crystal  symmetry  method  remark  result
HgBi2  P-3m1  ML-PBEsol + spin-orbit coupling  -  intrinsic resistivity at 300 K 27.2 μΩ cm
bilayer Nb2AgSe4  -  ML-r²SCAN+rVV10  this method failed a lab check  work of separation 0.413 J/m^2